Crystal & Space group & System & Method & Remark & Result \\
\hline
Sc3RuC4 on CdZnTe2(001) & - & - & ML-DFT (r2SCAN) & - & interface energy -0.26 J/m² \\
intermetallic Ca3Y3GaIr4 & #89 & - & ML-DFT (r2SCAN) & - & predicted band gap 0.00 eV \\
scandium tungsten oxide ScWO4 & #12 & - & ML-DFT (r2SCAN) & without LO-TO splitting & top optical phonon 837 cm-1 \\
Ca9Hf4Zr6Zn6O35 & #11 & (20-1) face & ML-DFT (r2SCAN) & - & ionization energy 5.55 eV \\
junction between ZnxMg1−xS (x = 0.625) and ZnS (substrate: GaAs(001)) & - & - & ML-HSE06 with spin–orbit coupling & this method failed a lab check & electron barrier from the first layer into the second -0.16 eV \\
a-Al0.45Ca0.21Ba0.2Si0.14O1.365 & - & - & ML-r2SCAN with HSE06's shift & a learned potential made the glass; this method failed a lab check & predicted Tauc gap 5.58 eV \\
junction between β-(InxGa1−x)2O3 (x = 0.125) and β-Al1.25In0.5Ga0.25O3 (substrate: β-Al0.25In0.25Ga1.5O3(010)) & - & - & an ML model of a dielectric-dependent hybrid with spin–orbit coupling & this method failed a lab check & electron barrier from the first layer into the second 0.64 eV \\
a-Al0.51La0.26Si0.23O1.615 & - & - & an ML model of a learned potential & - & density 3.82 g/cm³ \\
bismuth magnesium oxide BiMg3O5 & #194 & (10-14) face & ML-DFT (r2SCAN) & - & work function 4.83 eV \\
LiLuS2 & R-3m & (10-11) surface, from the bulk band edges & ML-r2SCAN+rVV10 & - & ionization energy 5.66 eV \\
LaY2Si2Ge2Pd4 & Pnma & - & ML-DFT (r2SCAN) & - & plasma frequency 2.88 eV \\
gadolinium lutetium scandium oxide Gd10Lu3Sc3O24 & #148 & neutral Sc-site vacancy (VSc), scandium chemical potential at its upper limit & ML-DFT (r2SCAN) & - & defect formation energy 13.93 eV \\
C12H12N2 & #2 & C-site vacancy (VC) & ML-r2SCAN with HSE06 band edges & further charges may be stable & transition level above valence band (0/-1) 3.46 eV \\
F-43m NbFeSb(110) on P4/nmm PbClF(001) & - & - & ML-r2SCAN+rVV10 with HSE06 band edges & - & valence offset (film less substrate) 3.01 eV \\
Ba(H2VO2)2 & #15 & (110) face, from the bulk band edges & ML-hybrid DFT (HSE06) & - & ionization energy 5.10 eV \\
intermetallic Sc2Ir3 & #71 & (112) face & ML-DFT (r2SCAN) & - & work function 4.20 eV \\
CoFeSe4 & P21/c & (10-2) surface & ML-DFT (r2SCAN) & - & surface energy 0.59 J/m2 \\
cubic (NH4)2TeBr6 & - & N-site vacancy (VN) & ML-DD-RSH-CAM & further charges may be stable & transition level above valence band (+1/0) 1.70 eV \\
ordered CuTe0.75Se0.25 & #121 & - & ML-r2SCAN+rVV10 & - & bulk modulus 70 GPa \\
intermetallic Mn5Rh4Pt & #65 & - & ML-DFT (r2SCAN) & - & energy of formation -0.51 eV/atom \\
lanthanum zinc indium silicide La2Zn3InSi4 & #115 & - & ML-DFT (r2SCAN) & - & bulk modulus 82 GPa \\
a-Al0.36Bi0.36Si0.16Zr0.12O1.64 & - & - & ML-r2SCAN+rVV10 & a learned potential made the glass & formation energy -2.57 eV/atom \\
Fm-3m LaSe (100) contact on P4_2/nmc HfO2 (101) & - & - & ML-r2SCAN+rVV10 with HSE06 band edges & this method failed a lab check & electron barrier 0.99 eV \\
a-H13N25Ti13Zr49 (ρ = 2.000 g/cm³) & - & - & ML-DFT (r2SCAN) & a learned potential made the glass & static dielectric constant 16.9 \\